# Approximate values from a learned model (not simulated directly)

Crystal, Symmetry, Case, Theory, Result
Mn2HF3, C2/m, at 300 K, ML-r²SCAN+U, phonon thermal conductivity for a grain size of 100 nm 3.02 W/m·K
CaLaRh5Ga2, P4/mmm, -, ML-DFT-r2SCAN, plasma frequency along the direction where it is highest 4.19 eV
ordered MnYbPdGa0.5Al0.5, P-4m2, -, ML-DFT-r2SCAN, transport spin polarisation 34 %
Co2Ti3O8, R-3m, -, ML-r²SCAN+U, MFA critical temperature T_c 21.5 K
K2SiSnH7, R-3m, -, ML-DFT-r2SCAN, electron Fröhlich parameter α_e 2.15
V3Cr2Ga, P-3m1, -, ML-DFT-r2SCAN, shear wave velocity 3.50 km s⁻¹
TbFe3O6, C2/c, -, ML-DFT-r2SCAN, intensity of the strongest IR band 1423 km/mol
Ba2PdCuAl6, R3m, -, ML-DFT-r2SCAN, incompressibility K 63 GPa
Th2CoNi12Ag6Pd24, P-6m2, -, ML-DFT-r2SCAN, imaginary part of the interband dielectric function at 1.25 eV 35.2
In12Sn6Bi, R-3m, -, ML-DFT-r2SCAN, shear wave velocity 1.006 km s⁻¹
Pu(BrO2)3, P-4m2, -, ML-DFT-r2SCAN, c-axis hole effective mass 11.2 m_0
RbCu2SbP20, P21/c, -, ML-r²SCAN with spin–orbit coupling, conduction-electron spin splitting 0.0 meV